Q: What does ML-r2SCAN meta-GGA give for monoclinic Sr$_{2}$BiCuTi$_{2}$O$_{9}$ [Cc]?
A: The electron effective mass is 2.53 electron masses.

Task: estimate the ML-r2SCAN+rVV10 result for 1L-PtTe$_{2}$/NiAl(110).
Answer: unrelaxed work of separation 1.08 J/m²